Surrogate-model predictions (not calculations)

When Ba2La4Zn3Ni6Sn12Pt3 (P-4m2, no. 115) is calculated with ML-r²SCAN, the plasma frequency ωp is 3.73 eV.

When Er3Zn4Ga4Ag3 (Pmm2, no. 25) is calculated with ML-r²SCAN, the plasma frequency ωp is 4.19 eV.

When Sc3CO (Cmcm, no. 63) is calculated with ML-r²SCAN, the plasma frequency ωp is 2.73 eV.

When Ti6FeIr (I4/mmm) is calculated with ML-r²SCAN, the plasma frequency ωp is 3.17 eV.

We ran ML-r²SCAN on TiFeCo2Ir2 (C2/m, no. 12) and found that its plasma frequency ωp is 3.58 eV.

When Y2WAlC (P4/mmm, no. 123) is calculated with ML-r²SCAN, the plasma frequency ωp is 3.82 eV.

When La2PdAu3Si4 (P-4m2) is calculated with ML-r²SCAN, the plasma frequency ωp is 4.48 eV.

When Ta3MnFe8 (R3m, no. 160) is calculated with ML-r²SCAN, the plasma frequency ωp is 2.94 eV.

We ran ML-r²SCAN on Zr2ZnMo5W (C2/m, no. 12) and found that its plasma frequency ωp is 3.72 eV.

We ran ML-r²SCAN on Mg4Au2C (I4/mmm) and found that its plasma frequency ωp is 5.20 eV.

We ran ML-r²SCAN on Zr5CdPb3 (P63/mcm, no. 193) and found that its plasma frequency ωp is 2.62 eV.

We ran ML-r²SCAN on La3Y2HfRh6 (C2/m, no. 12) and found that its plasma frequency ωp is 3.79 eV.

We ran ML-r²SCAN on SrZn2 (P63/mmc, no. 194) and found that its plasma frequency ωp is 4.20 eV.

We ran ML-r2SCAN+U on CuAuCrO5 (Cmmm, no. 65) and found that its plasma frequency ωp is 1.22 eV.

We ran ML-r²SCAN on Hf2Zr3Zn3Au6 (P-3m1) and found that its plasma frequency ωp is 2.95 eV.

We ran ML-r²SCAN on CePt2Ge2 (I4/mmm) and found that its plasma frequency ωp is 3.99 eV.